# A fitted model's guesses for possibly hypothetical materials (not calculations)

At the ML-r2SCAN meta-GGA level, AsIn$_2$N (I$\bar{4}$2d) shows a plasma energy of 0.68 eV.

At the ML model of the study of a defect (r2SCAN+rVV10, against HSE06's band edges) level, interstitial H (H$_{\mathrm{i}}$) in As$_4$CdSi$_2$Zn (I$\bar{4}$) (remark: further charges may be stable) shows a defect formation energy for a midgap Fermi level, minimized over the allowed atomic chemical potentials of 1.78 eV.

According to ML-r2SCAN+rVV10, a (100)-oriented surface of RbAl$_3$O$_5$ (rubidium aluminum oxide) (Pnma) has a surface energy of 1.24 J/m².

According to ML-r2SCAN meta-GGA, FRh$_5$SeSn (P$\bar{3}$m1) has a predicted electronic band gap of 0.00 eV.

At the ML-r2SCAN+rVV10 level, Br$_7$CaPt$_2$S$_3$Sb$_3$ (P2$_1$/c) (temperature: 300 K) shows an isotopically pure lattice thermal conductivity of 0.66 W m⁻¹ K⁻¹.

At the ML-r2SCAN meta-GGA level, a neutral Sb vacancy defect (VSb) in Na$_2$Ir$_{12}$Sb$_7$ (sodium iridium antimonide) (P$\bar{6}$) (Sb-rich) shows a defect formation energy of 2.37 eV.

At the ML-r2SCAN meta-GGA level, Ti$_2$In$_2$N (titanium indium nitride) (R$\bar{3}$m) (remark: without LO-TO splitting) shows a highest Γ-point phonon frequency of 537 cm^-1.

According to ML-HSE06 hybrid DFT, a (210)-oriented surface of InAlP$_2$ (indium aluminum phosphide) (I$\bar{4}$2d) (from the bulk band edges) has an E$_{vac}$ − E$_{VBM}$ of 5.89 eV.

At the ML-r2SCAN with HSE06 band edges level, TiAl on a Si(110) substrate (remark: this method failed a lab check) shows an n-type Schottky barrier height of 0.31 eV.

At the ML model of a dielectric-dependent hybrid with spin–orbit coupling level, a β-(Al$_{0.75}$In$_{0.25}$)$_2$O$_3$/β-AlGaO$_3$ heterostructure, pseudomorphic on β-Al$_{0.25}$Ga$_{1.75}$O$_3$(010) (remark: this method failed a lab check) shows a CBO (β-AlGaO$_3$ relative to β-Al$_{1.5}$In$_{0.5}$O$_3$) of 0.32 eV.

At the ML-r2SCAN meta-GGA level, Cu$_2$BeO$_2$ (copper beryllium oxide) (I4/mmm) shows a hole effective mass m$_p$* of 1.76 mₑ.

According to ML-r2SCAN meta-GGA, Ac$_{12}$As$_2$N$_3$S$_3$Sn$_4$ (R$\bar{3}$m) has a bulk modulus B of 61 GPa.

According to ML-r2SCAN meta-GGA, Co$_3$MgAl$_4$Si$_2$ (cobalt magnesium aluminum silicide) (P$\bar{3}$m1) has a ΔE$_f$ of -0.34 eV/atom.

According to ML-GW (G0W0 from HSE06), CrMo$_4$S$_8$ (chromium molybdenum sulfide) (F$\bar{4}$3m) has a predicted electronic band gap of 0.64 eV.

At the ML-r2SCAN meta-GGA level, Mg3BeSnO6 (R3c) (remark: without LO-TO splitting) shows a highest Γ-point phonon frequency of 797 cm^-1.

At the ML-r2SCAN+rVV10 level, monoclinic MgV$_2$O$_6$(001) on orthorhombic Ge$_2$ON$_2$(110), coincidence cell 2 (remark: this method failed a lab check) shows an interfacial work of separation of 1.38 J/m².

According to ML-r2SCAN meta-GGA, SrAu$_2$F$_8$ (strontium gold fluoride) (Pc) has an optical dielectric constant of 2.56.

According to ML-r2SCAN meta-GGA, a (001)-oriented surface of Ni-Pt compound NiPt$_3$ (P4/mmm) has a surface energy of 2.00 J/m².

According to ML-r2SCAN meta-GGA, Mg$_2$Sc$_2$O$_5$ (magnesium scandium oxide) (P2/m) has a ΔE$_f$ of -3.39 eV/atom.

At the ML-HSE06 hybrid DFT level, In$_2$O$_6$TeTi (R3) shows a predicted electronic band gap of 2.17 eV.

At the ML-r2SCAN+rVV10 level, amorphous silicon tin phosphorus magnesium oxide (Sn/(Si+Sn+P+Mg) = 0.35, P/(Si+Sn+P+Mg) = 0.06, Mg/(Si+Sn+P+Mg) = 0.04) (remark: a learned potential made the glass) shows a Young modulus of 73 GPa.

According to ML-r2SCAN+rVV10, Im-3m Nb(100) on Fm-3m Fe3Al(100) (remark: this method failed a lab check) has an interfacial work of separation of 4.96 J/m².

At the ML-r2SCAN with HSE06 band edges level, a native N interstitial (N$_{\mathrm{i}}$) in Ba$_2$VN$_3$ (barium vanadium nitride) (C2/m) (remark: further charges may be stable) shows a (0/−) thermodynamic transition level above the valence band edge of 1.57 eV.

According to ML-HSE06 with spin–orbit coupling, an In$_{0.25}$Ga$_{0.75}$As$_{0.25}$Sb$_{0.75}$/GaAsP (P content 6.25%) heterostructure, pseudomorphic on GaAs(110) (remark: this method failed a lab check) has a CBO (GaAs$_{0.9375}$P$_{0.0625}$ relative to In$_{0.25}$Ga$_{0.75}$As$_{0.25}$Sb$_{0.75}$) of 0.19 eV.